Approximate values from a learned model for real and hypothetical materials (not simulated directly).

Formula & Space group & Method & Interband contribution to ε2 at 1.5 eV \\
\hline
Ni2 Te6 Zr3 & C2/m & ML-r2SCAN+rVV10 & 15.0 \\
MgIrAu2 & R-3m & ML-r2SCAN & 23.6 \\
La2 Mg1 Pd4 Sn3 & P4̄m2 & ML-r2SCAN & 15.1 \\
C1 N4 Nb1 Ti4 & I4/mmm & ML-r2SCAN & 4.99 \\
Ca1 La3 & R3̄m & ML-r2SCAN & 28.7 \\
Cs3 Ti1 & P6₃/mmc & ML-r2SCAN & 9.3 \\
Ag4 In5 Sr2 & Immm & ML-r2SCAN & 27.0 \\
As2 Ca1 Sb1 Sr2 & Amm2 & ML-r2SCAN+rVV10 & 4.11 \\
Al3 Cu1 La2 & P6₃/mmc & ML-r2SCAN & 32.0 \\
Bi2 Ge1 Mg1 & Immm & ML-r2SCAN+rVV10 & 30.0 \\
Cu4GeAs10 & R3m & ML-r2SCAN & 13.6 \\
H5 Pd3 Sc7 & Cmcm & ML-r2SCAN & 13.5 \\